ML-r²SCAN+rVV10 gives ScGa2FeS4 (I4_1md) a Drude plasma energy ħΩ_p of 1.31 eV.

ML-GGA-PBEsol predicts that YMg3B2P3Ru7 (P63mc) has an incompressibility of 191 GPa.

ML-r²SCAN with HSE06 band edges predicts that Zr2Ag on GaN(000-1) (remark: this method failed a lab check) has an n-type SBH of 0.26 eV.

ML-r²SCAN+U gives CeSiBO5(11-20) (P3_1) a surface energy γ of 0.99 J/m².

ML-r2SCAN meta-GGA predicts that Gd3DySi8Ru4(201) (Pbcm) has a surface energy γ of 1.62 J/m².

ML-HSE06 with spin–orbit coupling predicts that CdS0.375Se0.625/GaAs on InP(110) (remark: this method failed a lab check) has a valence-band edge of CdS0.375Se0.625 above that of GaAs of -1.02 eV.

ML-r²SCAN+rVV10 predicts that BaAuZnGa2 (I-4m2) has a Drude plasma energy ħΩ_p of 5.02 eV.

ML-r²SCAN with HSE06 band edges predicts that Zr2Si on 3C-SiC(001) (remark: this method failed a lab check) has an n-type SBH of 0.46 eV.

ML-r2SCAN meta-GGA predicts that Zr3Zn3N (Fd-3m) (remark: without LO-TO splitting) has a highest-frequency Γ mode without LO–TO splitting of 516 cm^-1.

ML-HSE06 with spin–orbit coupling gives AlAs0.75P0.25/In0.125Al0.8125Ga0.0625P on Al0.25Ga0.75P(110) (remark: this method failed a lab check) a conduction-band edge of In0.125Al0.8125Ga0.0625P above that of AlAs0.75P0.25 of 0.11 eV.

ML-r²SCAN+rVV10 gives the (10-2) surface of LaAl3Te6 (P-1) an ionization potential (IP) of 5.56 eV.

ML-r²SCAN on a learned potential's paths gives vacancy-mediated silicon self-diffusion in AlB2-type thorium disilicide (path: the easiest) a migration energy of 0.46 eV.